Estimated by a model fitted to DFT

[ML-r2SCAN+rVV10] Ag(001)/YF₃(001) interface (remark: this method failed a lab check: a work of adhesion's change between two substrates): work of interfacial separation per unit area = 0.55 J m-2
[ML-r2SCAN+rVV10] tetragonal MoO₂(100) deposited on Ni₃B(001): interface separation energy = 1.66 J m-2